Machine-learning estimates, not calculations

AgMg(110)–bismite-type Bi₂O₃(1̄01) interface by ML-estimated r2SCAN+rVV10 (remark: this method failed a lab check: a work of adhesion's change between two substrates) → interfacial work of separation 1.04 J/m^2
film of cubic Mo₃Si(111) on cubic Ge(111) by ML-estimated r2SCAN+rVV10 (remark: this method failed a lab check: work of separation) → interfacial work of separation 3.41 J/m^2
film of hexagonal CrSb(101̄0) on monoclinic Ba₃As₁₄(010) by ML-estimated r2SCAN+rVV10 (remark: this method failed a lab check: work of separation) → interfacial work of separation 0.68 J/m^2
film of hexagonal GaN(112̄0) on scheelite-type SrZnF₄(001) by ML-estimated r2SCAN+rVV10 → interfacial work of separation 1.83 J/m^2
I-4 Zr3Te(100) on I-4 ZnGa2Se4(100) by ML-estimated r2SCAN+rVV10 (remark: this method failed a lab check: work of separation) → interfacial work of separation 2.25 J/m^2
film of hexagonal Ru₇B₃(112̄0) on orthorhombic BaPd(010) by ML-estimated r2SCAN+rVV10 → interfacial work of separation 2.39 J/m^2
Fm-3m CoSi2(110) on I-42d CuAlS2(110) by ML-estimated r2SCAN+rVV10 (remark: this method failed a lab check: work of separation) → interfacial work of separation 1.52 J/m^2
P63/mmc CrSb(10-10) on Pm-3m NbO(100) by ML-estimated r2SCAN+rVV10 → interfacial work of separation 2.52 J/m^2
film of monoclinic TaTe₂(201̄) on cubic ScPd₃(111) by ML-estimated r2SCAN+rVV10 → interfacial work of separation 1.54 J/m^2
film of tetragonal CoGa₃(111) on rhombohedral Ti₂O₃(0001) by ML-estimated r2SCAN+rVV10 → interfacial work of separation 2.19 J/m^2
Fd-3m LaRh2(110) on Fm-3m NaI(110) by ML-estimated r2SCAN+rVV10 (remark: this method failed a lab check: work of separation) → interfacial work of separation 0.75 J/m^2
film of CrVO4-type InVO₄(010) on tetragonal BaMoO₄(101) by ML-estimated r2SCAN+rVV10 → interfacial work of separation 0.57 J/m^2